# Predictions of a model fitted to DFT for possibly hypothetical materials (not simulated directly)

ML-GW (G0W0@r2SCAN) run on CuYS2 (space group P3m1) finished: predicted Eg = 2.11 eV
ML-G0W0 with spin-orbit coupling run on Ag8Mg3ZnSi4Te8Se8 (space group C2) finished: predicted Eg = 1.74 eV
ML-HSE06 hybrid DFT run on zinc nickel niobium oxide (ZnNi4NbO8) (space group No. 160) finished: predicted Eg = 0.06 eV
ML-HSE06 hybrid DFT run on sodium potassium lutetium oxide (Na3K3Lu4O9) (space group No. 160) finished: predicted Eg = 4.49 eV
ML-HSE06 hybrid DFT run on Zn2CuTlAs2S6 (space group No. 23) finished: predicted Eg = 2.25 eV
ML-HSE06 hybrid DFT run on Hf2Ga9W8Au11S33 (space group P3) finished: predicted Eg = 1.02 eV
ML-HSE06 hybrid DFT run on Na6Nb8O15(PO4)5 (space group R32) finished: predicted Eg = 0.00 eV
ML-HSE06 hybrid DFT run on NiSrNH2F3 (space group No. 4) finished: predicted Eg = 4.46 eV
ML-HSE06 hybrid DFT run on ZnGdKSi5O13 (space group No. 5) finished: predicted Eg = 6.26 eV
ML-HSE06 hybrid DFT run on lead tungsten oxide (PbW2O8) (space group No. 198) finished: predicted Eg = 4.00 eV
ML-HSE06 hybrid DFT run on nickel tin selenide (Ni6SnSe2) (space group No. 107) finished: predicted Eg = 0.00 eV
ML-HSE06 hybrid DFT run on ReVCo2Cs4O7 (space group No. 2) finished: predicted Eg = 2.30 eV
ML-HSE06 hybrid DFT run on magnesium mercury hafnium telluride (Mg2HgHfTe4) (space group No. 111) finished: predicted Eg = 1.15 eV
ML-HSE06 hybrid DFT run on RhCrSbO6 (space group No. 119) finished: predicted Eg = 0.06 eV
ML-HSE06 hybrid DFT run on CsCdCl3 (cesium cadmium chloride) (space group No. 63) finished: predicted Eg = 4.75 eV
ML-HSE06 hybrid DFT run on titanium tin fluoride (TiSnF6) (space group No. 15) finished: predicted Eg = 4.17 eV
ML-HSE06 hybrid DFT run on Ra(OH)At·4H2O (space group No. 2) finished: predicted Eg = 4.10 eV
ML-HSE06 hybrid DFT run on barium niobium mercury telluride (BaNb3Hg4Te5) (space group No. 12) finished: predicted Eg = 0.00 eV
ML-HSE06 hybrid DFT run on Ca4P2ClF (space group No. 166) finished: predicted Eg = 2.12 eV
ML-HSE06 hybrid DFT run on C3H5N2NaO4S (space group No. 14) finished: predicted Eg = 6.44 eV
ML-HSE06 hybrid DFT run on C6H2O2Cl4 (space group No. 14) finished: predicted Eg = 3.88 eV
an ML model of an optimally tuned hybrid with spin-orbit coupling run on Zn3Ga2O6 (space group R3) finished: predicted Eg = 4.38 eV
ML-HSE06 hybrid DFT run on Na3K6AsP2Se12 (space group No. 3) finished: predicted Eg = 2.36 eV
ML-HSE06 hybrid DFT run on BeFr2GeF6 (space group No. 146) finished: predicted Eg = 6.07 eV